# Approximate values from a learned model (not first-principles results)

ML-DFT (r2SCAN) run on melt-quenched amorphous Co74Ta17Hf9 (at.%) (remark: a learned potential made the glass) finished: formation energy = 0.0 eV/atom
ML-RPBE run on (10-10)-oriented Th2Ge surface in No. 189 finished: adsorption energy of H by RPBE = -0.8 eV
ML-DFT (r2SCAN) run on La impurity in Ni at T = 600 K finished: free energy of segregation to grain boundaries = -2.2 eV
ML-DFT (r2SCAN) run on Ga2ZrRh in No. 99 finished: predicted band gap = 0.0 eV
ML-DFT (r2SCAN) run on Li28Sb4Te3O21 in No. 99 finished: hole mass = 1.9 m_e
ML-DFT (r2SCAN) run on Sr3Sc on amorphous Al2O3 (remark: a learned potential made the glass) finished: unrelaxed work of separation = 2.9 J/m²
ML-r²SCAN+U run on ScSnMoO6 in P42nm finished: bulk modulus = 216 GPa
ML-DFT (r2SCAN) run on Pb3Os–HfO2 interface (remark: a learned potential made the glass; this method failed a lab check) finished: effective work function = 4.1 eV